Properties predicted by machine learning (not first-principles results)

formula; method; remark; electron barrier from the first layer into the second [eV]
In₀.₃₁₂₅Al₀.₁₈₇₅Ga₀.₅N/Al₀.₈₁₂₅In₀.₁₈₇₅P heterojunction, pseudomorphic on Al₀.₀₆₂₅Ga₀.₉₃₇₅N(0001); ML-HSE06 + SOC; this method failed a lab check; 0.5
Ga₀.₇₅In₀.₂₅As/Si heterojunction, pseudomorphic on GaAs(110); ML-HSE06 + SOC; this method failed a lab check; -0.2
AlSb/Mg₀.₁₈₇₅Cd₀.₈₁₂₅Se heterojunction, pseudomorphic on InAs(001); ML-HSE06 + SOC; this method failed a lab check; -1.1
In0.125Al0.875Sb/Hg0.4375Cd0.0625Mg0.5S0.8125Se0.125Te0.0625 on InP(001); ML-HSE06 + SOC; this method failed a lab check; -0.8
In0.6875Ga0.3125As/GaP on GaAs(001); ML-HSE06 + SOC; this method failed a lab check; 0.6
In0.1875Al0.625Ga0.1875P/Al0.25Ga0.75As0.625Sb0.375 on GaAs(001); ML-HSE06 + SOC; this method failed a lab check; 0.4
Hg0.5625Zn0.4375S/Si on Al0.5625Ga0.4375As(001); ML-HSE06 + SOC; this method failed a lab check; 0.3
In₀.₆₈₇₅Ga₀.₃₁₂₅As₀.₆₈₇₅Sb₀.₃₁₂₅/In₀.₆₈₇₅Ga₀.₃₁₂₅As₀.₅P₀.₅ heterojunction, pseudomorphic on AlAs₀.₉₃₇₅Sb₀.₀₆₂₅(001); ML-HSE06 + SOC; this method failed a lab check; 0.1
Zn₀.₃₇₅Cd₀.₆₂₅S₀.₀₆₂₅Se₀.₉₃₇₅/In₀.₁₈₇₅Al₀.₈₁₂₅As₀.₃₇₅Sb₀.₆₂₅ heterojunction, pseudomorphic on InP(001); ML-HSE06 + SOC; this method failed a lab check; 0.9
In0.3125Ga0.6875As0.125Sb0.875/GaAs0.0625Sb0.9375 on GaSb(001); ML-HSE06 + SOC; this method failed a lab check; 0.2
ZnTe/Ga₀.₈₁₂₅In₀.₁₈₇₅As heterojunction, pseudomorphic on GaAs(110); ML-HSE06 + SOC; this method failed a lab check; -0.6
In₀.₁₈₇₅Al₀.₅₆₂₅Ga₀.₂₅P/Mg₀.₀₆₂₅Zn₀.₉₃₇₅Te heterojunction, pseudomorphic on In₀.₈₁₂₅Ga₀.₁₈₇₅P(001); ML-HSE06 + SOC; this method failed a lab check; 0.8
Ge₀.₁₈₇₅Si₀.₈₁₂₅/Si₀.₈₇₅Ge₀.₀₉₃₇₅Sn₀.₀₃₁₂₅ heterojunction, pseudomorphic on Si₀.₇₅Ge₀.₂₅(001); ML-HSE06 + SOC; this method failed a lab check; 0.0
In₀.₀₆₂₅Al₀.₅₆₂₅Ga₀.₃₇₅As/Al₀.₁₂₅Ga₀.₈₇₅As₀.₉₃₇₅Sb₀.₀₆₂₅ heterojunction, pseudomorphic on GaAs(001); ML-HSE06 + SOC; this method failed a lab check; -0.3
In0.3125Ga0.6875Sb/In0.75Al0.25Sb on In0.625Al0.375Sb(001); ML-HSE06 + SOC; this method failed a lab check; 0.4
Ge₀.₇₁₈₇₅Si₀.₂₈₁₂₅/Ge₀.₆₈₇₅Si₀.₃₁₂₅ heterojunction, pseudomorphic on Si(001); ML-HSE06 + SOC; this method failed a lab check; 0.0
Ge/Al₀.₈₁₂₅In₀.₁₈₇₅As heterojunction, pseudomorphic on Ge(110); ML-HSE06 + SOC; this method failed a lab check; 0.0
In₀.₅₆₂₅Ga₀.₄₃₇₅P₀.₉₃₇₅Sb₀.₀₆₂₅/MgS heterojunction, pseudomorphic on AlAs(001); ML-HSE06 + SOC; this method failed a lab check; 0.6
InP₀.₀₆₂₅As₀.₉₃₇₅/In₀.₂₅Al₀.₇₅P₀.₅Sb₀.₅ heterojunction, pseudomorphic on InAs(001); ML-HSE06 + SOC; this method failed a lab check; 1.0
In₀.₀₆₂₅Ga₀.₉₃₇₅As₀.₅P₀.₅/In₀.₃₇₅Al₀.₆₂₅As₀.₈₁₂₅P₀.₁₈₇₅ heterojunction, pseudomorphic on In₀.₁₂₅Al₀.₈₇₅As(110); ML-HSE06 + SOC; this method failed a lab check; 0.3
Cd₀.₆₂₅Mg₀.₃₇₅Se₀.₈₇₅Te₀.₁₂₅/GaSb₀.₈₁₂₅As₀.₁₈₇₅ heterojunction, pseudomorphic on GaP(001); ML-HSE06 + SOC; this method failed a lab check; 0.4
In0.1875Al0.8125P/In0.75Ga0.25As on InAs(110); ML-HSE06 + SOC; this method failed a lab check; -0.6
Hg0.6875Cd0.3125Te/Hg0.3125Cd0.625Mg0.0625Te on CdTe(001); ML-HSE06 + SOC; this method failed a lab check; 0.5
Ga₀.₁₈₇₅In₀.₈₁₂₅As/Al₀.₈₇₅In₀.₁₂₅P heterojunction, pseudomorphic on GaSb(110); ML-HSE06 + SOC; this method failed a lab check; 0.6